Estimates for ideal, clean interfaces

With surrogate r²SCAN+rVV10, we obtain for Fm-3m CoSi2(110) on P6/mmm CoSn(0001) a work of separation W_sep of 4.04 J m-2.

With surrogate r²SCAN+rVV10, we obtain for the tetragonal HfSiS (001)/cubic LaSn3 (100) interface a work of separation W_sep of 1 J m-2.

With surrogate r²SCAN+rVV10, we obtain for the tetragonal ZrO2 (100)/cubic Sc4C3 (110) interface a work of separation W_sep of 3.59 J m-2.

Calculations on the cubic Li (111)/cubic CoGa (110) interface with surrogate r²SCAN+rVV10 yield a work of separation W_sep of 1.99 J m-2.

Calculations on the cubic PrMg (110)/cubic TiC (100) interface with surrogate r²SCAN+rVV10 yield a work of separation W_sep of 2.21 J m-2.

With surrogate r²SCAN+rVV10, we obtain for I41md TaAs(103) on P-62m TaN(10-11) a work of separation W_sep of 2.15 J m-2.

With surrogate r²SCAN+rVV10, we obtain for Fm-3m Cs2GeF6(110) on Fm-3m KCl(110) a work of separation W_sep of 0.38 J m-2.

Calculations on the monoclinic CoGe (110)/tetragonal In (110) interface with surrogate r²SCAN+rVV10 yield a work of separation W_sep of 2.24 J m-2.

Calculations on Ibam SiSe2(010) on P4/nmm LaOBr(001) with surrogate r²SCAN+rVV10 yield a work of separation W_sep of 0.32 J m-2.

With surrogate r²SCAN+rVV10, we obtain for Pm-3m CoGa(110) on Fd-3m Si(100) (remark: this method failed a lab check: work of separation) a work of separation W_sep of 2.93 J m-2.

With surrogate r²SCAN+rVV10, we obtain for the cubic LiTl (100)/tetragonal Hf3Ge (100) interface a work of separation W_sep of 2.16 J m-2.

Calculations on the cubic LaRh2 (100)/cubic LaPt2 (110) interface with surrogate r²SCAN+rVV10 yield a work of separation W_sep of 2.93 J m-2.